Crystal & Space group & Method & Lowest photon energy with direct absorption coefficient α$_{dir}$ ≥ 1 μm⁻¹ [eV] \\
\hline
Ba5Ac8Fe4O21 & I4/m & ML-r²SCAN+U shifted to the HSE06 gap & 3.08 \\
Cs$_2$PbGe & #5 & ML-r²SCAN+rVV10 shifted to the HSE06 gap & 1.32 \\
perovskite TmVO$_3$ & - & ML-r²SCAN+U shifted to the HSE06 gap & 2.73 \\
K4MgFe2NiH12 & P-3m1 & ML-r²SCAN shifted to the HSE06 gap & 3.33 \\
C$_{12}$H$_9$Cl$_3$IAsS & #2 & ML-r²SCAN+rVV10 shifted to the HSE06 gap & 3.41 \\
RbMoH$_2$F$_8$ & #4 & ML-r²SCAN+U+rVV10 shifted to the HSE06 gap & 4.56 \\
RbPt(CIn)$_2$Br & #139 & ML-r²SCAN shifted to the HSE06 gap & 1.40 \\
Sr$_2$SeS & #123 & ML-r²SCAN+rVV10 shifted to the HSE06 gap & 3.67 \\